A fitted model's guesses (not calculations):

Formula; Space group; Case; Theory; Remark; Result
Mg3MnS4; P-3m1; -; ML-r2SCAN; -; shear modulus 51 GPa
amorphous La40Si32Al28 oxide; -; -; ML-HSE06; a learned potential made the glass; estimated gap with tail states 5.57 eV
W9C4; R32; (11-20) surface; ML-BEEF-vdW, on RPBE's structures; -; adsorption energy of H by BEEF-vdW -0.87 eV
Ti4GeTe3Se; P4mm; neutral Ge vacancy, Ge-rich; ML-r2SCAN+rVV10; -; formation energy 2.61 eV
Ba2Hg(BO3)2; Pbcn; 300 K; ML-r2SCAN; -; isotopically pure lattice thermal conductivity 1.71 W/(m K)
cubic spinel zinc aluminum sulfide; -; substitutional Fe impurity at the Zn site, at the chemical potential limit most favorable to the defect; ML-r2SCAN with HSE06 band edges; further charges may be stable; formation energy with Fermi level in mid gap 0.03 eV
Dy4S3Cd16; P4/mmm; -; ML-r2SCAN; 4f levels left out; estimated band gap 0.00 eV
Pm-3m ScPd3(100) on R-3m Bi2Te3(0001); -; -; ML-r2SCAN+rVV10 with HSE06 band edges; this method failed a lab check; electron barrier -0.62 eV
Pt4AuZn5; P4/mmm; -; ML-r2SCAN; -; phonon-limited resistivity at 300 K 5.1 μΩ cm
MgBa3O4; Pmn21; -; ML-r2SCAN; -; static dielectric constant 17.5
RbBaI3; P-1; -; ML-r2SCAN; -; shear modulus 4.15 GPa
Ba13Nb4O23; P42/ncm; -; ML-r2SCAN; -; formation energy -3.07 eV per atom